| Crystal | Space group | Method | Remark | Result |
|---|---|---|---|---|
| La3Pd3In | Im-3 | ML-r2SCAN | - | interband part of Im ε(ω) at a photon energy of 2 eV 13.8 |
| Ca₂ZrNi₂Pd | P4₂/mmc | ML-r2SCAN | - | ħω_p (max) 3.62 eV |
| MgPd₆Ga₅ | Cmmm | ML-r2SCAN | - | AU 3.3 |
| Zn(0001)/CaWO₄(112) interface | - | ML-r²SCAN+rVV10 | this method failed a lab check | work of adhesion (limited to the metal's work of cohesion) 0.408 J/m^2 |